Estimates for ideal, clean interfaces

Formula & Method & Remark & Work of separation [J/m²] \\
\hline
Fm-3m PrH2(111) on P42/mnm MgSb2O6(001) & ML-predicted r²SCAN+rVV10 & this method failed a lab check: work of separation & 3.79 \\
NiSi(001) [Pnma]/TbZn(100) [Pm3̄m] interface & ML-predicted r²SCAN+rVV10 & - & 3.5 \\
P63/mmc Ti2GaN(0001) on Immm CsO(011) & ML-predicted r²SCAN+rVV10 & this method failed a lab check: work of separation & 0.39 \\
Ca(111) [Fm3̄m]/Ga(001) [Cmce] interface & ML-predicted r²SCAN+rVV10 & - & 1.93 \\
KLaS₂(101̄4) [R3̄m]/BaAgP(101̄0) [P6₃/mmc] interface & ML-predicted r²SCAN+rVV10 & - & 0.82 \\
HoTl(111) [Pm3̄m]/Cu₃Au(100) [Pm3̄m] interface & ML-predicted r²SCAN+rVV10 & - & 2.69 \\
CeO₂(110) [Fm3̄m]/Ca₃GeO(121) [Imma] interface & ML-predicted r²SCAN+rVV10 & - & 2.23 \\
VB₂(101̄1) [P6/mmm]/Pt₂Si₃(101̄0) [P6₃/mmc] interface & ML-predicted r²SCAN+rVV10 & - & 2.28 \\
Pb(001) bonded to baddeleyite-type HfO₂(001) & ML-predicted r²SCAN+rVV10 & this method failed a lab check: a work of adhesion's change between two substrates & 0.53 \\
C2/m TaSb2(001) on Pnma BeAl2O4(100) & ML-predicted r²SCAN+rVV10 & this method failed a lab check: work of separation & 1.73 \\
TmTl(111) [Pm3̄m]/RbIO₃(112̄0) [R3m] interface & ML-predicted r²SCAN+rVV10 & this method failed a lab check: work of separation & 2.9 \\
SrZrO₃(010) [Pnma]/CuAlTe₂(001) [I4̄2d] interface & ML-predicted r²SCAN+rVV10 & - & 0.68 \\